Crystal & Space group & System & Functional & Surface energy γ [J m-2] \\
\hline
TaPd3Au2 & Cmmm & (010) surface & ML-DFT (r2SCAN) & 1.11 \\
monoclinic Li8ZnCd3Ge4 & C2/m & (11-1) surface plane & ML-r2SCAN+rVV10 & 0.76 \\